{"formula": "Sr dissolved in Rh at 900 K", "xc": "ML-r²SCAN", "grain boundary segregation free energy [eV]": -1.80}
{"formula": "a-Ge0.25Sb0.27Te0.39Se0.09", "xc": "ML-r2SCAN with HSE06's shift", "remark": "a learned potential made the glass; this method failed a lab check", "estimated Tauc gap energy ET [eV]": 0.48}
{"formula": "orthorhombic SrZrO3(001) covered by BaF2(110)", "xc": "ML-r2SCAN+rVV10", "remark": "this method failed a lab check", "interfacial work of separation [J/m2]": 0.89}
{"formula": "Zn3TeS2", "sg": "C2", "xc": "ML-r2SCAN+rVV10", "estimated VBM–CBM gap [eV]": 2.08}
{"formula": "Cu6BS(SO4)2", "sg": "Imm2", "xc": "ML-r2SCAN+rVV10", "estimated VBM–CBM gap [eV]": 0.00}
{"formula": "Sr3Al2Se6", "sg": "C2/c", "case": "(001) surface plane, from the bulk band edges", "xc": "ML-HSE06", "ionization potential (IP) [eV]": 5.62}
{"formula": "melt-quenched amorphous aluminum indium tantalum tin oxide (In/(Al+In+Ta+Sn) = 0.17, Ta/(Al+In+Ta+Sn) = 0.17, Sn/(Al+In+Ta+Sn) = 0.16)", "xc": "ML-r2SCAN+rVV10", "remark": "a learned potential made the glass", "formation energy E_f [eV per atom]": -2.69}
{"formula": "Ag2CuAsS4", "sg": "I-4", "case": "(110) surface plane, from the bulk band edges", "xc": "ML-r²SCAN", "ionization potential (IP) [eV]": 5.88}